A fitted model's guesses for real and hypothetical materials (not first-principles results)

Calculations on Fm-3m TaC(100) on Fm-3m Fe3Si(110) with ML-r2SCAN+rVV10 yield a work function of the film minus that of the substrate of -1.17 eV.
Calculations on Ni₃GeO₅ (Pmn2₁, #31) with ML-r2SCAN+rVV10 yield a cohesive energy (E_coh) of 5.07 eV per atom.
With ML-r2SCAN meta-GGA, we obtain for LiBa₃TcO₆ (R-3c, #167) an electron mass m* in the basal (ab) plane of 4.9 m₀.
With ML-r2SCAN+U, we obtain for Tl₂Mn₃F₈ (C2/m, #12) a mean-field ordering temperature of 14.8 K.
With ML-r2SCAN meta-GGA, we obtain for neutral V_Ca in CaTaO₃ (Pnma, #62) (Ca-rich limit) a defect formation energy (no ionic relaxation) of 2.69 eV.
Calculations on SrBiO(PO₄) (P-1, #2) with ML-r2SCAN meta-GGA yield a maximum longitudinal phonon frequency at the Gamma point of 1114 cm⁻¹.
With ML-r2SCAN meta-GGA, we obtain for Fe₄Ni₄IrPt (P222₁, #17) a spin polarization at the Fermi level of -52 %.
With ML-r2SCAN meta-GGA, we obtain for YO₂ (C2/m, #12) (evaluated at temperature T = 300 K) an isochoric heat capacity per unit volume of 2.50 MJ/(m³ K).